compound	space group	method	result
GaInLi2Te4	I-4	ML-r²SCAN+rVV10	mh 0.64 m₀
AlGaIn2O6	P-6m2	ML-r2SCAN meta-GGA	mh 2.87 m₀
CuHfF6	C2/m	ML-r2SCAN meta-GGA	mh 18.5 m₀
CoCsTeS3	P21/c	ML-r²SCAN+rVV10	mh 4.6 m₀
Ba3As3O10Br	P212121	ML-r2SCAN meta-GGA	mh 14.9 m₀
Mo2YbKO8	Pbcn	ML-r2SCAN meta-GGA	mh 11.1 m₀
K3AuS2	P212121	ML-r²SCAN+rVV10	mh 6.9 m₀
PtMo2ZnMg3O12	P21/m	ML-r2SCAN meta-GGA	mh 3.9 m₀
InBeGeN3	Pna21	an ML model of a calculation of effective masses (r²SCAN on HSE06's structure, without spin-orbit coupling)	⟨mh*⟩ 1.26 m₀
TiGe2N4	R-3	ML-r2SCAN meta-GGA	mh 1.94 m₀
SnZnF4	C2/c	ML-r2SCAN meta-GGA	mh 2.04 m₀
OsGe4As4	P1	ML-r2SCAN meta-GGA	mh 0.79 m₀
NaMgMoO5H	Pnma	ML-r2SCAN meta-GGA	mh 5.6 m₀
C18H14ClF3O2	P-1	ML-r²SCAN+rVV10	mh 12.0 m₀
FeSCl	P21/c	ML-r²SCAN+rVV10	mh 4.8 m₀
Sr4Y4O11	Pm	ML-r2SCAN meta-GGA	mh 3.7 m₀
C20H24N2O6	P-1	ML-r²SCAN+rVV10	mh 9.2 m₀
NH4GaSiO4	Pna21	ML-r²SCAN, averaged at 300 K, over all directions	⟨mh*⟩ 10.1 m₀
CaGeO2S	P4mm	ML-r2SCAN meta-GGA	mh 1.29 m₀
SnGeF4	P21	ML-r²SCAN+rVV10	mh 2.83 m₀
V3MnUNp3O20	Pcca	ML-r²SCAN+U	mh 10.5 m₀
Y2CaSe4	Cmcm	ML-r²SCAN+rVV10	mh 0.85 m₀
KSrIrWO6	F-43m	ML-r²SCAN+U	mh 1.76 m₀
Tl2Pu2Na2Br3Cl9	P-31c	ML-r²SCAN+rVV10	mh 4.0 m₀
ScTaNiBiO6	R3	ML-r²SCAN+U	mh 6.9 m₀
CsCd4P3	P4/mmm	ML-r²SCAN+rVV10	mh 0.66 m₀
MgRbF3	Cmcm	ML-r²SCAN+rVV10	mh 7.5 m₀
MnSrTlCl5	C2/c	ML-r²SCAN+U+rVV10	mh 5.0 m₀
Cs2TeSe4	C2/m	ML-r²SCAN+rVV10	mh 0.83 m₀
Tc2LaNaK2O10	C2	ML-r2SCAN meta-GGA	mh 12.4 m₀
Cs4Al8Sn2Sb2O19	P-1	ML-r²SCAN+rVV10	mh 7.0 m₀
Mg7Ba2Si3H4Cl18	P-1	ML-r2SCAN meta-GGA	mh 5.4 m₀